Surrogate-model predictions

Task: estimate the ML-predicted HSE06 result for the Re–C complex ($\mathrm{Re_{Al}}$–$\mathrm{C_{Al}}$) in alpha-Al$_{2}$O$_{3}$ (remark: shallow levels aren't counted).
Answer: (5+/4+) CTL below the CBM 7.68 eV

Q: What does estimated HSE06 give for the Fe–Ti complex ($\mathrm{Fe_{i}}$–$\mathrm{Ti_{Al}}$) in 2H-AlN (remark: shallow levels aren't counted)?
A: The (+/0) CTL below the CBM is 2.13 eV.

Task: estimate the ML-predicted HSE06 result for the Te–Mg complex ($\mathrm{Te_{O}}$–$\mathrm{Mg_{Zr}}$) in monoclinic ZrO$_{2}$ (P2$_{1}$/c) (remark: shallow levels aren't counted).
Answer: (4+/2+) CTL below the CBM 3.94 eV

Task: estimate the ML-estimated HSE06 result for Nb on Si's site next to O on C's site in 4H-SiC (P63mc) (remark: shallow levels aren't counted).
Answer: (3+/2+) CTL below the CBM 2.6 eV

Task: estimate the ML-HSE06 result for a vacancy of Zn next to interstitial F in wurtzite ZnO (P63mc) (remark: shallow levels aren't counted).
Answer: (-/2-) CTL below the CBM 0.76 eV

Q: What does ML-HSE06 give for Pd on Si's site next to interstitial Mn in diamond cubic Si (Fd-3m) (remark: shallow levels aren't counted)?
A: The (+/0) CTL below the CBM is 0.45 eV.

Q: What does surrogate HSE06 give for Fe on La's site next to Fe on La's site in rhombohedral LaAlO3 (R-3c) (remark: shallow levels aren't counted)?
A: The (-/2-) CTL below the CBM is 2.63 eV.

Q: What does estimated HSE06 give for the N–Sc complex ($\mathrm{N_{i}}$–$\mathrm{Sc_{Hf}}$) in m-HfO$_{2}$ (remark: shallow levels aren't counted)?
A: The (0/2-) CTL below the CBM is 2.79 eV.